Estimates, from a fitted model

compound | ML-estimated temperature of fusion [K]
rhombohedral Er<sub>2</sub>Si<sub>17</sub> (R-3m) 1231
orthorhombic Br<sub>3</sub>OSb (Pna2<sub>1</sub>) 418
Cs<sub>0.8</sub>Rb<sub>1.2</sub> 324
CeRb₃F₆ 1191
Ce3Pt4Si12 1659
LuSiP 1872
BaFe<sub>2</sub>Si<sub>2</sub>O<sub>8</sub> 1649
Ga<sub>2</sub>PBr<sub>6</sub>Cl<sub>3</sub> 349
Ti<sub>6</sub>Al<sub>2</sub>Fe 1591
In$_{3}$NdNa$_{3}$Cs$_{3}$I$_{18}$ 693
MgRh2 1647
H<sub>10</sub>CsC<sub>4</sub>N<sub>9</sub> 501
N3Si 962
AuGe 680
TbWN<sub>3</sub> 1985
Ag<sub>3</sub>PS<sub>3</sub> 850